A fitted model's guesses for possibly hypothetical materials (not simulated directly):

In0.3125Ga0.6875As/Al0.5Ga0.5As0.625Sb0.375 on Al0.6875Ga0.3125P(001) was studied in ML-HSE06+SOC (remark: this method failed a lab check), where its conduction band lineup (Al0.5Ga0.5As0.625Sb0.375 measured from In0.3125Ga0.6875As) equals 0.12 eV.
Si0.3125Ge0.6875/GaAs0.9375Sb0.0625 on Si0.25Ge0.75(001) was studied in ML-HSE06+SOC (remark: this method failed a lab check), where its conduction band lineup (GaAs0.9375Sb0.0625 measured from Si0.3125Ge0.6875) equals -0.01 eV.
Al0.0625Ga0.9375As0.5Sb0.5/InAsP (62.5% P) (substrate: InAs(001)) was studied in ML-HSE06+SOC (remark: this method failed a lab check), where its conduction band lineup (InAs0.375P0.625 measured from Al0.0625Ga0.9375As0.5Sb0.5) equals -0.22 eV.
In0.3125Ga0.6875As/In0.25Al0.75As on GaAs(001) was studied in ML-HSE06+SOC (remark: this method failed a lab check), where its conduction band lineup (In0.25Al0.75As measured from In0.3125Ga0.6875As) equals 0.48 eV.